{"formula": "HfTe3 (001)/RuAl (110)", "xc": "ML-r2SCAN+rVV10", "remark": "this method failed a lab check", "work of separation [J/m²]": 1.6}
{"formula": "Pm-3n V3Sn(110) on Pm-3m BaSnO3(110)", "xc": "ML-r2SCAN+rVV10", "remark": "this method failed a lab check", "work of separation [J/m²]": 4.0}
{"formula": "MoSi2 (001)/ZrRh3 (110), coincidence cell 2", "xc": "ML-r2SCAN+rVV10", "remark": "this method failed a lab check", "work of separation [J/m²]": 5.2}
{"formula": "Mo3Ga (110)/Cu (111), coincidence cell 3", "xc": "ML-r2SCAN+rVV10", "remark": "this method failed a lab check", "work of separation [J/m²]": 3.9}